Machine-learning estimates, not calculations

When a cubic NdSe(100)/L12 CuAu3(100) stack is calculated with estimated r2SCAN+rVV10, the work of interfacial separation is 1.91 J m-2.

We ran estimated r2SCAN+rVV10 on a fluorite-type PtIn2(111)/cubic Ge(110) stack (remark: this method failed a lab check: work of separation) and found that its work of interfacial separation is 1.47 J m-2.

When P-3m1 SiTe2(10-10) on I41/a CaMoO4(112) is calculated with estimated r2SCAN+rVV10 (remark: this method failed a lab check: work of separation), the work of interfacial separation is 0.63 J m-2.

We ran estimated r2SCAN+rVV10 on Fm-3m PtSn2(111) on Pm-3m PrMg(100) and found that its work of interfacial separation is 2.23 J m-2.

When a rhombohedral Ca2Pt3O8(0001)/trigonal HfSe2(0001) stack is calculated with estimated r2SCAN+rVV10, the work of interfacial separation is 0.37 J m-2.

We ran estimated r2SCAN+rVV10 on Fm-3m TaN(100) on Pna21 ZnCl2(100) (remark: this method failed a lab check: work of separation) and found that its work of interfacial separation is 1.07 J m-2.

When TaN-ended Ta2N(10−11) covered by Ir(111) is calculated with estimated r2SCAN+rVV10 (remark: this method has passed no lab check, and failed one on pairs that react), the work of separation (WoS) is 3.93 J m-2.

We ran estimated r2SCAN+rVV10 on a tetragonal CrO2(110)/orthorhombic CoGe2(110) stack and found that its work of interfacial separation is 2.01 J m-2.

We ran estimated r2SCAN+rVV10 on a fcc Cu(100)/tetragonal HfH2(101) stack and found that its work of interfacial separation is 2.59 J m-2.

When P42/mnm RuO2(100) on P4/mmm MnGa(001) is calculated with estimated r2SCAN+rVV10, the work of interfacial separation is 4.14 J m-2.

When a trigonal La2O2S(0001)/cubic InP(111)A stack is calculated with estimated r2SCAN+rVV10, the work of interfacial separation is 1.28 J m-2.

We ran estimated r2SCAN+rVV10 on a L12 Ni3Si(110)/cubic V3Si(110) stack and found that its work of interfacial separation is 5.8 J m-2.

We ran estimated r2SCAN+rVV10 on a bcc Nb(100)/hexagonal Tb(10-11) stack and found that its work of interfacial separation is 2.91 J m-2.

We ran estimated r2SCAN+rVV10 on a tetragonal BaTiO3(110)/tetragonal Ba2ZnN2(001) stack and found that its work of interfacial separation is 0.92 J m-2.

We ran estimated r2SCAN+rVV10 on a SiC(100) [F-43m]/cubic NaF(100) stack and found that its work of interfacial separation is 1.03 J m-2.

When an orthorhombic BaTiO3(100)/tetragonal Si3Ge(110) [diamond structure (100)] stack is calculated with estimated r2SCAN+rVV10, the work of interfacial separation is 1.89 J m-2.

We ran estimated r2SCAN+rVV10 on a hexagonal NiSb(10-11)/orthorhombic TiGe2(111) stack and found that its work of interfacial separation is 2.18 J m-2.

When a cubic TmAu(110)/α2-Ti3Al(0001) stack is calculated with estimated r2SCAN+rVV10, the work of interfacial separation is 2.92 J m-2.

We ran estimated r2SCAN+rVV10 on a cubic LaMg(110)/hexagonal Ni3N(10-11) stack and found that its work of interfacial separation is 3.47 J m-2.

When an orthorhombic NdGaO3(001)/rhombohedral NaHF2(11-20) stack is calculated with estimated r2SCAN+rVV10, the work of interfacial separation is 1.15 J m-2.

When a cubic ScPt3(100)/monoclinic Y2S3(10-1) stack is calculated with estimated r2SCAN+rVV10 (remark: this method failed a lab check: work of separation), the work of interfacial separation is 1.75 J m-2.

We ran estimated r2SCAN+rVV10 on an orthorhombic Pd3Te2(110)/trigonal La2O3(0001) stack (remark: this method failed a lab check: work of separation) and found that its work of interfacial separation is 0.83 J m-2.

When Fm-3m Al(100) on Fm-3m ThN(100) is calculated with estimated r2SCAN+rVV10, the work of interfacial separation is 1.82 J m-2.

We ran estimated r2SCAN+rVV10 on Pm-3m TiRu(111) on R-3c Ga2O3(01-12) (remark: this method failed a lab check: work of separation) and found that its work of interfacial separation is 3.17 J m-2.

When a cubic LaCd(100)/orthorhombic MgGeN2(100) stack is calculated with estimated r2SCAN+rVV10 (remark: this method failed a lab check: work of separation), the work of interfacial separation is 2.59 J m-2.

When an A15 Nb3Te(111)/hexagonal Co(0001) stack is calculated with estimated r2SCAN+rVV10, the work of interfacial separation is 3.54 J m-2.

When a cubic YP(100)/rhombohedral RbSmSe2(10-14) stack is calculated with estimated r2SCAN+rVV10 (remark: this method failed a lab check: work of separation), the work of interfacial separation is 0.63 J m-2.

When a marcasite-type NiSb2(010)/orthorhombic ScAlN2(100) [wurtzite (11-20)] stack is calculated with estimated r2SCAN+rVV10 (remark: this method failed a lab check: work of separation), the work of interfacial separation is 0.89 J m-2.

We ran estimated r2SCAN+rVV10 on a rhombohedral MgAl2Se4(0001)/orthorhombic InVO4(010) stack and found that its work of interfacial separation is 0.3 J m-2.

When a monoclinic LaNbO4(22-1)/orthorhombic Sr2PdO3(001) stack is calculated with estimated r2SCAN+rVV10, the work of interfacial separation is 1.07 J m-2.

We ran estimated r2SCAN+rVV10 on a monoclinic HfO2(10-1)/tetragonal CsN3(101) stack and found that its work of interfacial separation is 0.88 J m-2.

We ran estimated r2SCAN+rVV10 on an orthorhombic YGe(001)/tetragonal TlInTe2(110) stack (remark: this method failed a lab check: work of separation) and found that its work of interfacial separation is 1.32 J m-2.